Throughout this document, values are a machine-learned model's estimates of what the named functional would produce, not calculations or measurements. Some random noise has been added.

Going by ML-predicted HSE06, the binding energy (energy released when two neutral defects form a neutral pair) for a vacancy left by a missing Mo atom and the P_Mo substitutional defect in adjacent positions in the 1L-MoTe2 lattice should be 1.3 eV.
For the Hf_i defect in the interfacial region of Hf5Si3/SiGe(110) (remark: an idealized interface), the ML-predicted r2SCAN best-site segregation energy is about -2.54 eV.
The predicted bulk-to-interface transfer energy (dopant energy at the best interface site minus that in the semiconductor) for interstitial scandium at the boundary between SiGe(110) and a film of Tl (remark: an idealized interface), using ML-predicted r2SCAN, is -2.51 eV.
For Hf on Si's site next to interstitial Cl in diamond cubic Si (Fd-3m), we find the ML-predicted HSE06 binding energy (positive if they attract) (between neutral defects) to be about 2.12 eV.
ML-predicted HSE06 | the Mo_Si-Co_i complex in diamond cubic elemental silicon (No. 227) | association energy (neutral defects, > 0 is attractive) | 1.6 eV
The short answer is that the ML-predicted HSE06 binding energy of the added interstitial for nitrogen at an interstitial site bound to the vacancy-centred SeV cluster in diamond cubic Si (remark: all defects neutral) is 4.1 eV.
At the ML-predicted HSE06 level, the binding energy (positive if they attract) (between neutral defects) for a germanium–hafnium defect pair (Ge_{Sr}–Hfᵢ) in tetragonal strontium titanate (I4/mcm) is about 3.6 eV.
ML-predicted HSE06 puts the binding energy for neutral defects (energy released on pairing) for a Cr–Au defect pair (Cr_i–Au_i) in cubic scandium oxide at 2.81 eV.
[ML-predicted HSE06] The binding energy of the added interstitial for a cluster of three Al substituted next to a vacancy in Si after capturing the Na_i defect (remark: all defects neutral) is 1.5 eV.
Using ML-predicted HSE06, we find that the E_bind (neutral pair from neutral constituents, positive = bound) for a vacancy of Ti next to Au on Ti's site in anatase TiO2 (I41/amd) is about 0.66 eV.
For the binding energy (positive if they attract) (between neutral defects) for interstitial Ru next to interstitial Ru in zinc-blende SiGe (F-43m, an ordered alloy), the ML-predicted HSE06 value is 0.79 eV.
According to ML-predicted HSE06, the binding energy (energy cost of separating the pair) for neutral defects for Ni on Si's site next to interstitial Na in zinc-blende SiGe (F-43m, an ordered alloy) equals 1.3 eV.
